According to an ML model of a dielectric-dependent hybrid+SOC, a CaSnO3/BaxPb1−xTiO3 (x = 0.5) heterostructure on a (001) K0.5Na0.5Nb0.5Sb0.5O3 substrate (remark: this method failed a lab check) has a conduction-band offset (Ba0.5Pb0.5TiO3 minus CaSnO3) of -0.83 eV.

At the ML model of a dielectric-dependent hybrid+SOC level, a SrZrxSn1−xO3 (x = 0.75)/PbZrxTi1−xO3 (x = 0.25) heterostructure on a (001) SrTiO3 substrate (remark: this method failed a lab check) shows a conduction-band offset (PbZr0.25Ti0.75O3 minus SrZr0.75Sn0.25O3) of -2.41 eV.

At the ML model of a dielectric-dependent hybrid+SOC level, β-Al1.25In0.25Ga0.5O3/β-Al1.25Ga0.75O3 on β-Al0.5Ga1.5O3(−201) (remark: this method failed a lab check) shows a conduction-band offset (β-Al1.25Ga0.75O3 minus β-Al1.25In0.25Ga0.5O3) of 0.28 eV.

At the ML model of a dielectric-dependent hybrid+SOC level, LaSc0.75In0.25O3/SrZr0.5Hf0.5O3 on KTa0.5Sb0.5O3(001) (remark: this method failed a lab check) shows a conduction-band offset (SrZr0.5Hf0.5O3 minus LaSc0.75In0.25O3) of -0.88 eV.

According to an ML model of a dielectric-dependent hybrid+SOC, a SrHfxTi1−xO3 (x = 0.25)/LaScO3 heterostructure on a (001) SrTiO3 substrate (remark: this method failed a lab check) has a conduction-band offset (LaScO3 minus SrHf0.25Ti0.75O3) of 2.55 eV.

At the ML model of a dielectric-dependent hybrid+SOC level, NaNbO3/PbTiO3 on NaNbO3(001) (remark: this method failed a lab check) shows a conduction-band offset (PbTiO3 minus NaNbO3) of 0.20 eV.

According to an ML model of a dielectric-dependent hybrid+SOC, a β-Al1.5In0.25Ga0.25O3/β-AlxIn1−xGaO3 (x = 0.5) heterostructure on a (010) β-In0.25Ga1.75O3 substrate (remark: this method failed a lab check) has a conduction-band offset (β-Al0.5In0.5GaO3 minus β-Al1.5In0.25Ga0.25O3) of -0.98 eV.

According to an ML model of a dielectric-dependent hybrid+SOC, BaSn0.5Ge0.5O3/LaScO3 on BaGeO3(001) (remark: this method failed a lab check) has a conduction-band offset (LaScO3 minus BaSn0.5Ge0.5O3) of 3.95 eV.

At the ML model of a dielectric-dependent hybrid+SOC level, a PbTiO3/PbZrxTi1−xO3 (x = 0.25) heterostructure on a (001) Y0.5Bi0.5ScO3 substrate (remark: this method failed a lab check) shows a conduction-band offset (PbZr0.25Ti0.75O3 minus PbTiO3) of 0.00 eV.

At the ML model of a dielectric-dependent hybrid+SOC level, an AgNbO3/Y0.5Bi0.5Al0.25Sc0.75O3 heterostructure on a (001) SrTiO3 substrate (remark: this method failed a lab check) shows a conduction-band offset (Y0.5Bi0.5Al0.25Sc0.75O3 minus AgNbO3) of 2.05 eV.

According to an ML model of a dielectric-dependent hybrid+SOC, a β-AlGaO3/β-AlInxGa1−xO3 (x = 0.25) heterostructure on a (001) β-Al0.25Ga1.75O3 substrate (remark: this method failed a lab check) has a conduction-band offset (β-AlIn0.25Ga0.75O3 minus β-AlGaO3) of -0.39 eV.

According to an ML model of a dielectric-dependent hybrid+SOC, PbTiO3/Ba0.5Sr0.5Hf0.25Sn0.75O3 on Ba0.5Pb0.5TiO3(001) (remark: this method failed a lab check) has a conduction-band offset (Ba0.5Sr0.5Hf0.25Sn0.75O3 minus PbTiO3) of 1.19 eV.